Estimates for ideal, clean interfaces

* TaVO5(010) on KTbS2(0001): ML-estimated r2SCAN+rVV10 work of separation 0.44 J/m²
* wurtzite-structured AlN(10−10) with a Na(110) overlayer: ML-estimated r2SCAN+rVV10 (remark: this method failed its lab check) work of separation 1.01 J/m²
* PtCoO2(01-12) on Pt6Si5(001): ML-estimated r2SCAN+rVV10 work of separation 2.84 J/m²
* R-3c AlF3(01-12) on P2/c ScNbO4(010): ML-estimated r2SCAN+rVV10 work of separation 1.13 J/m²
* AcH2(111) on Re(0001): ML-estimated r2SCAN+rVV10 work of separation 2.69 J/m²
* Fm-3m Ag(110) on Im-3m W(100): ML-estimated r2SCAN+rVV10 work of separation 3.13 J/m²
* TaN(10-11) (P-6m2) on hexagonal ZnS(10-10): ML-estimated r2SCAN+rVV10 (remark: this method failed a lab check: work of separation) work of separation 1.87 J/m²
* Au(111) on TlErS2(0001): ML-estimated r2SCAN+rVV10 (remark: this method failed a lab check: work of separation) work of separation 0.59 J/m²